Within ML-r2SCAN meta-GGA, the (115) facet of intermetallic NiPt12In3 (No. 123) is found to have a work function of 5.05 eV. the a-B2Ti2O7/Ge heterojunction was studied in ML-r2SCAN with hybrid band edges (remark: a learned potential made the glass; this method failed a lab check), where its electron barrier equals 1.69 eV. Within ML-r2SCAN meta-GGA, Mn2PdS4 (manganese palladium sulfide) (No. 227) is found to have a shear modulus of 23.0 GPa. Within ML-r2SCAN+rVV10, glassy Ta12Ge9Se79 (at.%) (remark: a learned potential made the glass) is found to have a density of 4.83 g/cm³. Within ML-r2SCAN+U, Ca2CuRe3O8 (Cm) is found to have a predicted band gap of 0.87 eV. A dilute Al solute in Ir (Im-3m) was studied in ML-r2SCAN meta-GGA, where its heat of solution from its element equals -1.78 eV. glassy Si0.68Al0.19B0.13O0.75N0.72 was studied in ML-r2SCAN+rVV10 (remark: a learned potential made the glass), where its formation energy equals -1.94 eV/atom. Within ML-HSE06 hybrid DFT, a Nb dopant on a Ti site (Nb_Ti) in TiO2 (titanium oxide) (No. 164) (remark: further charges may be stable) is found to have a transition level above valence band (+1/0) of 3.72 eV. Within ML-r2SCAN meta-GGA, CaCuN (C2221) is found to have an energy of formation of -0.63 eV per atom. Within ML-r2SCAN+rVV10 with HSE06 band edges, the S self-interstitial (S_i) in OsSbS (No. 14) (growth conditions giving the lowest defect formation energy) (remark: further charges may be stable) is found to have a formation energy with Fermi level in mid gap of 3.83 eV. intermetallic Nb2Pt9Zn (No. 123) was studied in ML-r2SCAN meta-GGA, where its resistivity at 300 K equals 33.3 μΩ cm. Within ML-r2SCAN meta-GGA, amorphous Mg56La22Ba22 oxide (remark: a learned potential made the glass) is found to have a static dielectric constant of 15.9. Tl3VO4 (thallium vanadium oxide) (No. 173) was studied in ML-r2SCAN meta-GGA, where its bulk modulus equals 17.8 GPa. crystalline Zr on amorphous HfSiO4 was studied in ML-r2SCAN meta-GGA (remark: a learned potential made the glass; this method failed a lab check), where its effective work function equals 3.91 eV. Within ML-r2SCAN meta-GGA, Sr2TmFe3S6 (strontium thulium iron sulfide) (No. 43) (remark: 4f levels left out) is found to have a predicted band gap of 0.40 eV. Within ML-HSE06 hybrid DFT, CsK2Ag3P2 (cesium potassium silver phosphide) (No. 166) is found to have a predicted band gap of 1.79 eV. Within ML-r2SCAN meta-GGA, intermetallic ZrZn2Mn (No. 123) is found to have a shear modulus of 51 GPa. Within ML-HSE06 + SOC, a Ga0.75In0.25As/Zn0.625Cd0.375S0.5625Se0.4375 heterostructure (substrate: ZnS0.3125Se0.6875(001)) (remark: this method failed a lab check) is found to have a hole barrier from the first layer into the second of 1.28 eV. Within ML-r2SCAN+rVV10, RbAuY2F10 (rubidium gold yttrium fluoride) (No. 139) is found to have a predicted band gap of 2.14 eV. Within ML-r2SCAN meta-GGA, the (012) facet of Li15Pr3Nd2As10 (lithium praseodymium neodymium arsenide) (No. 22) is found to have a surface energy of 0.77 J/m². Within ML-r2SCAN with HSE06 band edges, a VAu2 contact on 6H-SiC(0001) (remark: this method failed a lab check) is found to have an electron barrier of 1.40 eV. The (20-1) facet of ordered Ca0.2Ba0.8Se (No. 4) was studied in ML-r2SCAN+rVV10, where its surface energy equals 0.50 J/m². Fd-3m LaRu2(100) on F-43m InSb(100), fit 2 was studied in ML-r2SCAN+rVV10 (remark: this method failed a lab check), where its work of separation equals 2.63 J/m². The (101) facet of KLi2P (potassium lithium phosphide) (No. 59) was studied in ML-r2SCAN meta-GGA, where its ionization potential equals 2.59 eV. Within ML-r2SCAN+U and HSE06, MgCoAs2O7 (No. 1) is found to have a static permittivity of 8.2. Within ML-PBEsol + SOC, Sr2Pt2Ge (strontium platinum germanide) (No. 15) is found to have a resistivity at 300 K of 61 μΩ cm. intermetallic Mg2Cu (No. 139) was studied in ML-r2SCAN meta-GGA, where its mean linear thermal expansion at 300 K equals 19.8 ppm/K. intermetallic Ba2PdPtGa4 (No. 38) was studied in ML-r2SCAN meta-GGA, where its bulk modulus equals 56 GPa. Within ML-r2SCAN+rVV10, MgZnSiS4 (No. 62) is found to have a mean lattice thermal conductivity with one isotope of each element at 300 K by the Boltzmann equation in r2SCAN of 4.8 W/(m K). A neutral P vacancy in Nb4CuC2P (P-6m2) (P-rich) was studied in ML-r2SCAN meta-GGA, where its defect formation energy equals 2.88 eV. Within ML-r2SCAN on a learned potential's paths, Ag diffusion via vacancies in AgScO2 (silver scandium oxide) (No. 166) (ion charge: 1, path: the easiest) is found to have a migration barrier of 0.63 eV. glassy (TiO2)0.646(La2O3)0.242(SiO2)0.112 was studied in ML-r2SCAN with HSE06's shift (remark: a learned potential made the glass; this method failed a lab check), where its predicted Tauc gap equals 4.43 eV.